Machine-learning estimates, not calculations

3C-SiC, Bi_C-In_Si pair | surrogate HSE06 | complex binding energy with E_F at mid-gap 0.54 eV